| compound | symmetry | method | modulus of elasticity [GPa] |
|---|---|---|---|
| C2 Ga1 Mn2 P1 V2 | Pm | ML-DFT (PBEsol) | 299 |
| Cu6 Gd1 I1 O8 | Fm-3m | ML-r²SCAN+U | 153 |
| Dy1 Fe1 O7 W1 Zr1 | R3m | ML-r2SCAN meta-GGA | 188 |
| Ni3 Si1 | R-3 | ML-r2SCAN meta-GGA | 199 |
| Ge29 N40 Pt1 | P1 | ML-r2SCAN meta-GGA | 250 |
| Pb4PtSe5 | I4/mmm | ML-r²SCAN+rVV10 | 68 |
| La2HfCu | Amm2 | ML-r2SCAN meta-GGA | 50 |
| Au4 Ba3 | R-3 | ML-r2SCAN meta-GGA | 38 |
| GeAsPPbO8 | P-1 | ML-r2SCAN meta-GGA | 104 |
| Mg13 O2 Pt2 Zn2 | R3m | ML-r2SCAN meta-GGA | 92 |
| Ba2 Co3 N2 | Aea2 | ML-DFT (PBEsol) | 76 |
| La2 O5 Sr2 | Pbam | ML-r2SCAN meta-GGA | 100 |
| Ba1 Ca1 La2 Rh1 | P4/mmm | ML-r2SCAN meta-GGA | 42 |
| Ca2 Ge1 Pt4 Sb3 | P2/c | ML-r2SCAN meta-GGA | 44 |
| MnFe4Co6Ru | C2/m | ML-r2SCAN meta-GGA | 283 |
| HfZrC | C2/m | ML-r2SCAN meta-GGA | 158 |